Approximate values: calculated results with some random noise added.

If you need the migration barrier for 3D percolation for diffusion of the N<sub>Ge</sub>-V<sub>Ge</sub> complex in diamond-cubic Ge (2- charge state, unpaired electrons: 1) (remark: The search reached its limit of time before it had tried every likely hop, so a lower path is likelier than usual; r2SCAN's barrier changed by +0.30 eV from the smaller supercell to the larger, so it may not be converged in the cell's size; At the lowest form or the saddle a carrier is only weakly bound, and spreads over much of the supercell), approximate HSE gives 3.06 eV.
Next is B<sub>i</sub> migration in fluorite-type CoSi<sub>2</sub> (remark: The final single points moved r2SCAN's barrier by -0.30 eV, so it depends on the k-points, or on which electronic state a run finds; In r2SCAN a form with the displaced host atom further from the guest, or the host further rearranged, lies up to 0.7 eV below the lowest compact form), where approximate r²SCAN puts the migration barrier for 3D percolation at about 1.29 eV.
Checked the approximate HSE migration barrier for 3D percolation for La<sub>i</sub> migration in zinc blende SeZn (3+ charge state) and got 0.74 eV.
For P<sub>i</sub> migration in θ-Al<sub>2</sub>O<sub>3</sub> (1- charge state) (remark: The lowest form's or the saddle's largest moves, in the smaller cell and then in HSE06, add up to over 0.8 Å, so HSE06's value is less sure), we find the approximate HSE migration energy along [0 1 0] to be about 0.25 eV.
With the approximate r²SCAN functional, the energy barrier for migration within the (0 0 1) plane for Mn<sub>i</sub> migration in rhombohedral FOY (3+ charge state, unpaired electrons: 4) (remark: r2SCAN's barrier changed by +0.32 eV from the smaller supercell to the larger, so it may not be converged in the cell's size; In r2SCAN a form with the displaced host atom further from the guest, or the host further rearranged, lies up to 0.4 eV below the lowest compact form; In r2SCAN the search met a form with two or more host atoms on other elements' sites, 2.9 eV under the path's top; The r2SCAN search in 96 sites also met a path whose top is at only about 2.0 eV; The lowest form's or the saddle's largest moves, in the smaller cell and then in HSE06, add up to over 0.8 Å, so HSE06's value is less sure) works out to about 2.7 eV.
The value we adopt for the approximate HSE migration barrier for 3D percolation of Ti<sub>i</sub> migration in rhombohedral AlLaO<sub>3</sub> (4+ charge state) (remark: In r2SCAN a form with the displaced host atom further from the guest, or the host further rearranged, lies up to 0.3 eV below the lowest compact form) is about 3.02 eV.
Evaluating the migration barrier for 3D percolation for B migration by the vacancy mechanism in Y2O3 (Ia-3, bixbyite, on Y's site, paired with a vacancy of Y, charge -3) with approximate r²SCAN gives about 2.57 eV.
Within the approximate r²SCAN approximation, the migration barrier for 3D percolation for diffusion of the P<sub>N</sub>-V<sub>N</sub> complex in rock salt NZr takes the value 3.53 eV.
Note that the approximate HSE migration barrier for 3D percolation for diffusion of the Sn<sub>Si</sub>-V<sub>Si</sub> complex in diamond-cubic Si (neutral charge state) (remark: In r2SCAN, at the lowest form, the triplet lies only +0.04 eV from the closed shell before it relaxes, and it has a path only in the smaller cell) is about 2.4 eV.
